Learned estimates of DFT results for known or invented materials

Cs$_3$K$_7$Sb$_4$Sr(11$\bar{2}$0) slab (R3m) by ML-DFT (r2SCAN) => E$_{surf}$ 0.27 J/m²
AgCu$_2$Pd(010) slab (Cmmm) by ML-DFT (r2SCAN) => E$_{surf}$ 1.34 J/m²